Approximate values: calculated results with some random noise added.

For the segregation energy relative to the bulk for substitutional S on Si site 6, coordinated by 3 Ti and 3 Si, in atomic layer 1 of the Si$_{0.5}$Ge$_{0.5}$/amorphous Ti$_{0.50}$(Si,Ge)0.50 interface (wide sample 2), the approximate r2SCAN (VASP, relaxed) value is -2.8 eV.
In the approximate r2SCAN description of N migration by the vacancy mechanism in LaAlO3 (R-3c, rhombohedral, on O's site, paired with a vacancy of O, charge +1), the energy barrier for three-dimensional migration is 1.22 eV.
Entry for a film of tetragonal AgTaF$_{6}$(110) on orthorhombic Ag$_{2}$SiO$_{3}$(001): approximate r2SCAN+rVV10 with HSE06 band edges valence band offset E$_{v}$(AgTaF$_{6}$) − E$_{v}$(Ag$_{2}$SiO$_{3}$) = about -1.96 eV.
The predicted metastable trap level E$_{t}$ − E$_{v}$ (2-/-) for N substituting for O complexed with F substituting for O (N$_\text{O}$–F$_\text{O}$) in θ-Al$_{2}$O$_{3}$, using approximate r2SCAN, is 5.5 eV.
In the case of B on Si's site next to Se on Si's site in diamond cubic Si (Fd-3m), the relative energy of the most stable configuration found at 5.45 Å separation (q = +1, closest pair set to zero) from approximate r2SCAN is about 0.29 eV.
Approximate r2SCAN+rVV10 with HSE06 band edges predicts the conduction band offset E$_{c}$(ScAlN$_{2}$) − E$_{c}$(InP) for a film of orthorhombic ScAlN$_{2}$(010) [wurtzite (10-10)] on cubic InP(110) to be about 0.63 eV.
For the conduction band offset E$_{c}$(Mo$_{0.75}$W$_{0.25}$Te$_{2}$) − E$_{c}$(MoSTe) for Mo0.75W0.25Te2 on MoSTe, the approximate r2SCAN+rVV10 with HSE06 band edges value is about -0.4 eV.
In this work, the metastable trap level E$_{t}$ − E$_{v}$ (0/+) for Sr substituting for Zr complexed with F substituting for O (Sr$_\text{Zr}$–F$_\text{O}$) in m-ZrO$_{2}$ (remark: the host may rearrange around F_O–Sr_Zr(+1)) at the approximate HSE06 level is about 1.1 eV.
In this work, the energy barrier for three-dimensional migration for Cl migration by the interstitial mechanism in GaP (F-43m, zinc-blende, charge -1) at the approximate HSE06 level is about 0.93 eV.
When the H interstitial complexed with W substituting for In (H$_\text{i}$–W$_\text{In}$) in InGaZnO$_{4}$ (P2/m, an ordered alloy) (remark: W_In–H_i(+4) may not be converged; W_In(+3) may not be converged) is treated with approximate HSE06, the binding energy E$_{b}$ for Fermi level in the middle of the gap (positive means attraction) is about -0.6 eV.
If you need the binding energy E$_{b}$ for (F$_\text{i}$–F$_\text{i}$)$^{-}$ formed from F$_\text{i}^{-}$ + F$_\text{i}^{0}$ (positive means attraction) for the F interstitial complexed with the F interstitial (F$_\text{i}$–F$_\text{i}$) in bixbyite In$_{2}$O$_{3}$ (remark: F_i–F_i can rearrange into a lower defect; F_i can rearrange into a lower defect), approximate HSE06 gives 0.3 eV.
Based on approximate r2SCAN, the segregation energy at the most favourable site for Br in W at 900 K is estimated at -3.26 eV.
For vacancy-mediated Ga diffusion on the Ti sublattice in hcp Ti (P6$_{3}$/mmc), approximate r2SCAN gives the upper limit of the migration energy for three-dimensional diffusion as about 0.99 eV.
When the Au(111)–anti-CdI2-structured Nb$_{2}$C(01$\bar{1}$2) interface is treated with approximate r2SCAN+rVV10, the reversible work per unit area to separate the interface into two free surfaces is 3.6 J/m2.
Method: approximate r2SCAN+rVV10; property: work per unit area to separate the interface into two free surfaces; structure: a film of WC-type MoP(0001) on rhombohedral Sb$_{2}$Te$_{3}$(0001) (remark: this method failed a lab check: work of separation); value: about 2.72 J/m2.
